Estimates for ideal, clean interfaces

crystal & theory & remark & result \\
\hline
IrSi(011) with a TiN(001) overlayer & ML-r²SCAN+rVV10 & this method has passed no lab check, and failed one on pairs that react & interfacial cleavage energy 2.09 J m⁻² \\
I41/amd Mo2N(101) on Pm-3n V3Sb(100) & ML-r²SCAN+rVV10 & - & work of separation (WoS) 5.09 J m⁻² \\